Formula & Space group & Method & Electron effective mass [m_e] \\
\hline
LiRaBS$_{3}$ & No. 10 & ML-r2SCAN & 0.95 \\
TiOI & No. 59 & ML-r2SCAN+U+rVV10 & 1.52 \\
(CO$_{2}$)$_{2}$(SO$_{3}$) & No. 5 & ML-r2SCAN+rVV10 & 5.8 \\
O$_{14}$H$_{9}$BrN$_{2}$ & No. 4 & ML-r2SCAN+rVV10 & 3.0 \\
HgPuV$_{2}$O$_{8}$ & No. 12 & ML-r2SCAN & 13.8 \\
Cs3AmSb2O6 & P-3m1 & ML-r2SCAN & 3.5 \\
NaSi$_{6}$N$_{4}$ & No. 1 & ML-HSE06 with spin-orbit coupling where it matters, over all directions & 0.57 \\
Rb$_{2}$EuBr$_{4}$ & No. 55 & ML-r2SCAN+rVV10 & 0.42 \\
Sr14Nb6As3P3O44 & P1 & ML-r2SCAN & 5.3 \\
TeH$_{2}$C$_{6}$NO$_{2}$F$_{9}$ & No. 4 & ML-r2SCAN+rVV10 & 7.4 \\
Rb$_{8}$Sb$_{2}$S & No. 71 & ML-r2SCAN+rVV10 & 0.207 \\
Ca$_{3}$Ga$_{2}$As$_{4}$ & No. 15 & ML-r2SCAN+rVV10 & 0.57 \\
Sb$_{2}$TeSe$_{2}$ & No. 166 & ML-r2SCAN & 0.158 \\
Li$_{4}$CrF$_{7}$ & No. 216 & ML-r2SCAN+U & 5.4 \\
Sr$_{2}$P$_{2}$Se$_{6}$ & No. 148 & ML-r2SCAN+rVV10 & 0.89 \\
HgCd$_{2}$Te$_{3}$ & No. 2 & ML-r2SCAN+rVV10 & 0.091 \\
YZrAsO$_{6}$ & No. 163 & ML-r2SCAN & 0.95 \\
Hf$_{2}$RhIrBi$_{2}$ & No. 6 & ML-r2SCAN & 0.087 \\
RbHPO$_{3}$F & No. 14 & ML-r2SCAN & 0.53 \\
La$_{8}$Sm$_{8}$ScBi$_{15}$O$_{48}$ & No. 146 & ML-r2SCAN & 1.00 \\
BaInGe$_{4}$N$_{7}$ & No. 186 & ML-r2SCAN, over all directions & 0.214 \\
ordered RbSe$_{0.875}$S$_{0.125}$ & No. 157 & ML-r2SCAN+rVV10 & 0.50 \\
Cd$_{4}$BeTe$_{5}$ & No. 82 & ML-r2SCAN, without spin-orbit coupling, over all directions & 0.126 \\
Ba$_{3}$Yb$_{2}$O$_{5}$Cl$_{2}$ & No. 139 & ML-r2SCAN & 31 \\